Estimated by a model fitted to DFT

compound & symmetry & system & method & result \\
\hline
C & Fd3̄m, no. 227 & interstitial vanadium atom adjacent to a substitutional lutetium atom & estimated HSE & binding energy Eb for EF at midgap (energy cost of separating the pair) 3.45 eV \\
monoclinic HfO2 & P21/c & Zr on Hf's site next to interstitial Co & estimated HSE & binding energy Eb for (Zr_Hf-Coᵢ)⁰ from Zr_Hf⁰ + Coᵢ⁰ (energy cost of separating the pair) 0.08 eV \\
2H-WS₂ & - & Zn_W-Se_S pair & surrogate HSE & binding energy Eb for (Se_S-Zn_W)⁻³ from Se_S⁰ + Zn_W⁻³ (energy cost of separating the pair) -0.01 eV \\
4H-SiC & P63mc & Pd on Si's site next to a vacancy of C & ML-estimated HSE & binding energy Eb for (Pd_Si-V_C)⁺² from Pd_Si⁰ + V_C⁺² (energy cost of separating the pair) 1.77 eV \\
wurtzite BeO & P63mc & Li on Be's site next to Sr on Be's site & estimated HSE & binding energy Eb for (Li_Be-Sr_Be)⁺² from Li_Be⁰ + Sr_Be⁺² (energy cost of separating the pair) 0.82 eV \\
monoclinic Ga₂O₃ & - & Oᵢ-P_Ga pair & ML-predicted HSE & binding energy Eb for (P_Ga-Oᵢ)⁺² from P_Ga⁺² + Oᵢ⁰ (energy cost of separating the pair) 0.29 eV \\
rhombohedral LaAlO₃ & - & W_Al-P_Al pair & ML-predicted HSE & binding energy Eb for neutral defects (energy cost of separating the pair) 0.36 eV \\
ZB GaAs & - & Kᵢ-Fᵢ pair & estimated HSE & binding energy Eb for (Fᵢ-Kᵢ)⁰ from Fᵢ⁻¹ + Kᵢ⁺¹ (energy cost of separating the pair) 0.56 eV \\
sphalerite (ZnS) & - & Feᵢ-Cl_S pair & ML-predicted HSE & binding energy Eb for (Cl_S-Feᵢ)⁺³ from Cl_S⁺¹ + Feᵢ⁺² (energy cost of separating the pair) -1 eV \\
diamond cubic Si & Fd3̄m, no. 227 & Clᵢ-B_Si pair & ML-HSE & binding energy Eb for EF at the CBM (energy cost of separating the pair) 0.7 eV \\
zinc-blende GaP & F-43m & Cd on Ga's site next to W on Ga's site & ML-estimated HSE & binding energy Eb for (Cd_Ga-W_Ga)⁺¹ from Cd_Ga⁻¹ + W_Ga⁺² (energy cost of separating the pair) 0.71 eV \\
InGaZnO₄ & P2/m, no. 10 & Na_Zn-In_Zn pair, compositionally ordered alloy & surrogate HSE & binding energy Eb for (In_Zn-Na_Zn)⁺¹ from In_Zn⁺¹ + Na_Zn⁰ (energy cost of separating the pair) 0.1 eV \\